compound	space group	theory	result
MFM-300(In) (C$_{16}$H$_8$In$_2$O$_{10}$)	-	ML-DFT (r2SCAN)	ε$_{inf}$ 2.89
Ba2SrFe2O5	C2/m	ML-r²SCAN+U and HSE06	ε$_{inf}$ 4.17
Ga$_2$AlCrO$_6$	R3	ML-r²SCAN+U and HSE06	ε$_{inf}$ 3.94
Rh(TeO4)F	P-1	ML-hybrid DFT (HSE06)	ε$_{inf}$ 4.87
AgFeO$_2$ (silver ferrite)	P6$_3$/mmc	ML-r²SCAN+U and HSE06	ε$_{inf}$ 6.19
SrPb$_3$Se$_2$S$_2$	R$\bar{3}$m	ML-hybrid DFT (HSE06)	ε$_{inf}$ 10.1
Zr$_3$OS$_5$	P31m	ML-HSE06, on the structure from r²SCAN+rVV10	ε$_∞$ (HSE06) 7.07
CaSnSiO$_5$	C2/c	ML-hybrid DFT (HSE06)	ε$_{inf}$ 3.08